Estimated by a model fitted to DFT

surrogate HSE06 gives interstitial iron complexed with a tungsten dopant on a hafnium site (Fe_i–W_Hf) in monoclinic HfO2 (space group P2_1/c) a pair binding energy for neutral defects (positive = bound) of 0.42 eV.